Crystal & Space group & Method & Remark & Result \\
\hline
Cmcm NiB(111) on C2/m HgCdO2(100) & - & ML-r2SCAN+rVV10 with HSE06 band edges & this method failed a lab check & n-SBH 0.2 eV \\
Cs2Cu2SnO4 & No. 2 & ML-r2SCAN+U & - & formation enthalpy -1.4 eV atom⁻¹ \\
amorphous Ta0.8Si0.2O2.06Zr0.23 on SiGe3 & - & ML-r2SCAN with hybrid band edges & a learned potential made the glass; this method failed a lab check & conduction-band offset ΔE_c (Ta0.8Si0.2O2.06Zr0.23 relative to SiGe3) 1.5 eV \\
ScMoB4 & No. 55 & ML-DFT-r2SCAN & - & modulus of rigidity 202 GPa \\
Ca8Er3Ti8B3O28 & No. 2 & ML-r2SCAN+U & - & compression modulus 158 GPa \\
InGaN2(100) [wurtzite (11-20)]/SnO2(100) heterostructure & - & ML-r2SCAN+rVV10 with HSE06 band edges & - & VBO (InGaN2 − SnO2) 1.8 eV \\
BeH4C6S2N10 & No. 5 & ML-DFT-HSE06 & - & electronic contribution to the dielectric constant 3.0 \\
PtInF6 & No. 225 & ML-DFT-r2SCAN & without LO-TO splitting & highest phonon wavenumber at q = 0 (without LO–TO splitting) 608 1/cm \\